| Crystal | Space group | Case | Theory | Migration energy [eV] |
|---|---|---|---|---|
| OP4 | P21/c, monoclinic | O_i migration, ion charge: 2, path: the easiest | ML-r²SCAN on a learned potential's paths | 0.8 |
| La7GaO12 | C2/c | O migration by the vacancy mechanism, charge: -2, path: the easiest | ML-r²SCAN on a learned potential's paths | 0.7 |
| CaMg4HgTe2Se4 | P4/nmm, tetragonal | magnesium vacancy (V_Mg) diffusion, ion charge: 2, path: the easiest | ML-HSE06 on a learned potential's paths | 0.7 |
| CsMgAsO4 | R-3, rhombohedral | magnesium vacancy (V_Mg) diffusion, ion charge: 3, path: the easiest | ML-r²SCAN on a learned potential's paths | 1.4 |
| lead(II) arsenate | P21/c, monoclinic | oxygen vacancy (V_O) diffusion, ion charge: -2, path: the easiest | ML-r²SCAN on a learned potential's paths | 0.5 |
| CdGaSbS | R3m, rhombohedral | antimony vacancy (V_Sb) diffusion, ion charge: 2, path: the easiest | ML-r²SCAN on a learned potential's paths | 1.3 |
| SnTe | P63/mmc | Sn migration by the interstitial mechanism, path: the easiest | ML-r²SCAN on a learned potential's paths | 0.2 |
| Ti3Pt2 | I4/mmm, tetragonal | Ti_i migration, path: the easiest | ML-r²SCAN on a learned potential's paths | 0.4 |
| B3 magnesium sulfide | - | Mg_i migration, ion charge: 2, path: the easiest | ML-r²SCAN on a learned potential's paths | 1.0 |
| Zr3Zn3C | Fd-3m | Zn migration by the interstitial mechanism, path: the easiest | ML-r²SCAN on a learned potential's paths | 0.5 |
| Be4TeSe3 | P-43m, cubic | Se_i migration, path: the easiest | ML-HSE06 on a learned potential's paths | 0.4 |
| WS2 | R3m | S migration by the interstitial mechanism, path: the easiest | ML-r²SCAN+rVV10 on a learned potential's paths | 0.1 |